# Values estimated by a neural network for possibly hypothetical materials (not calculations)

With ML-PBEsol, we obtain for a (02$\bar{2}$1) slab of magnesium iron cobalt hydride Mg$_2$FeCo$_3$H$_6$ (#166) a surface energy of 1.32 J/m².
With ML-r²SCAN, we obtain for GeTe(100) (#198) a surface energy of 0.18 J/m².